Estimates, from a fitted model

# ML-estimated formation enthalpy per atom [eV/atom]; ML-estimated highest phonon frequency [cm⁻¹]; ML-estimated thermal conductivity [W/(m K)]
Ge3Sb = 0.02 232 13.9
Al2ICl = -0.8 379 1.69
HfC2 = -0.48 1122 28.1
NaAg9Se5 = -0.23 217 0.237
BaLi3Zn2BAs4 = -0.60 699 2.10
Rb6W11O36 = -2.3 1025 2.44
TbCoPt4 = -0.62 243 21.1
Fe2W3O12 = -2.0 1004 3.64